Estimates, from a fitted model

ML-estimated bandgap [eV]:
S0.5Te0.5, 1.4
CsSnICl2, 2.1
Fe0.6Co0.4Se, 0.74
ReSeS3Cl6, 1.7
Cs4S3Te11Ti3, 1.0
P-1 VS3, 0.9
YCsK2F6, 9.6
La4InAsS9, 2.3